{"compound": "Lu3WO6Cl3", "space_group": "P6_3/m, #176", "method": "ML-r2SCAN meta-GGA", "hole mass [m_e]": 2.0}
{"compound": "Rb3Sc3Co3Pd2Se10S", "space_group": "P2_1, #4", "method": "ML-r2SCAN+rVV10", "remark": "without LO-TO splitting", "top optical phonon [cm⁻¹]": 348}
{"compound": "Sc3Pt on a-ZrO2, interfacial oxygen 4.5 nm⁻²", "method": "ML-r2SCAN meta-GGA", "remark": "a learned potential made the glass", "unrelaxed work of separation [J/m²]": 4.5}
{"compound": "CaN2I2", "space_group": "C2/m, #12", "system": "H interstitial defect (H_i)", "method": "ML-r2SCAN with HSE06 band edges", "remark": "further charges may be stable", "transition level above valence band (+1/0) [eV]": 2.5}
{"compound": "In0.25Ga0.75As0.25Sb0.75/In0.25Al0.75As0.5Sb0.5 heterojunction, coherently strained to (001)-oriented InAs0.125P0.875", "method": "ML-HSE06 + SOC", "remark": "this method failed a lab check", "hole barrier from the first layer into the second [eV]": 0.6}
{"compound": "YMgZrN3", "space_group": "Cmcm, #63", "method": "ML-TASK", "estimated band gap [eV]": 1.4}
{"compound": "Sr2CaH6", "space_group": "P-3m1, #164", "method": "ML-r2SCAN meta-GGA", "mean electron mass [electron masses]": 0.5}
{"compound": "Ti4NbN4", "space_group": "C2/m", "system": "(001) surface", "method": "an ML model of the study of adsorption in HSE06 (starting from r2SCAN's structures)", "adsorption energy of N by HSE06 [eV]": -2.6}